Surrogate-model predictions

- Cr(110) bonded to Nb2C(01−12): ML-estimated r2SCAN+rVV10 (remark: this method has passed no lab check, and failed one on pairs that react) interfacial work of separation 3.6 J/m^2
- orthorhombic Pd7Se4(010)/hcp Os(10-11): ML-estimated r2SCAN+rVV10 interfacial work of separation 3.3 J/m^2
- β-Mo2N(001)/hexagonal NiAs(10-10): ML-estimated r2SCAN+rVV10 interfacial work of separation 2.2 J/m^2
- tetragonal VNi3(112)/monoclinic Cu2GeSe3(010): ML-estimated r2SCAN+rVV10 (remark: this method failed a lab check: work of separation) interfacial work of separation 2.5 J/m^2
- hexagonal Hf5Si3(10-10)/orthorhombic La2TiO5(100): ML-estimated r2SCAN+rVV10 (remark: this method failed a lab check: work of separation) interfacial work of separation 2.1 J/m^2
- rhombohedral KPrS2(0001)/rhombohedral GeSb2Te4(0001): ML-estimated r2SCAN+rVV10 interfacial work of separation 0.3 J/m^2
- Pm-3m PdCu3(111) on F-43m YNiSb(100): ML-estimated r2SCAN+rVV10 (remark: this method failed a lab check: work of separation) interfacial work of separation 2.4 J/m^2
- tetragonal CuInSe2(101)/cubic CsH(110): ML-estimated r2SCAN+rVV10 interfacial work of separation 0.8 J/m^2
- trigonal Ta2C(01-11)/tetragonal TiGa3(101): ML-estimated r2SCAN+rVV10 interfacial work of separation 3.2 J/m^2
- tetragonal Mo3B2(201)/hexagonal Tm(10-11): ML-estimated r2SCAN+rVV10 interfacial work of separation 3.8 J/m^2
- orthorhombic V2MoO8(010)/orthorhombic ZrGeTe4(010): ML-estimated r2SCAN+rVV10 interfacial work of separation 0.5 J/m^2
- cubic ZrRu(110)/rhombohedral CuInO2(01-12): ML-estimated r2SCAN+rVV10 (remark: this method failed a lab check: work of separation) interfacial work of separation 2.8 J/m^2
- orthorhombic Ru5Si3(100)/L12 NbIr3(100): ML-estimated r2SCAN+rVV10 interfacial work of separation 5.5 J/m^2
- Pmmn Cu3Al(100) on Fm-3m Ir(110): ML-estimated r2SCAN+rVV10 interfacial work of separation 4.5 J/m^2
- orthorhombic Ag2BaSnS4(010)/rhombohedral Bi2Se3(0001): ML-estimated r2SCAN+rVV10 interfacial work of separation 0.3 J/m^2
- Be(0001) bonded to AlPO4(10−12): ML-estimated r2SCAN+rVV10 (remark: this method failed a lab check: a work of adhesion's change between two substrates) interfacial work of separation 0.5 J/m^2